The following values are all machine-learning estimates of the named functional's results, rather than calculations or measurements. Some random noise has been added.

Note that the surrogate HSE06 binding energy (neutral pair relative to its separate neutral parts, positive if bound) for substitutional N on the Si site as a nearest neighbour of interstitial Nb in SiGe is 2.2 eV.
Method: surrogate HSE06; property: interstitial detachment energy (cost of moving the added interstitial far from the cluster, all species neutral); structure: the complex formed when F at an interstitial site joins a monovacancy with four S substituted in its first shell in germanium; value: about 1.33 eV.
The surrogate HSE06 functional places the pair binding strength (energy by which the neutral pair lies below its separate neutral constituents) for an extra Zr atom between lattice sites and As on the C sublattice on neighbouring sites in 4H-SiC at 0.4 eV.
Checked the surrogate r2SCAN segregation energy (best interface site versus semiconductor bulk, negative values favour pile-up) for P substituting for Si at the buried interface of Sr-covered Si(110) (remark: an idealized interface) and got -1.80 eV.
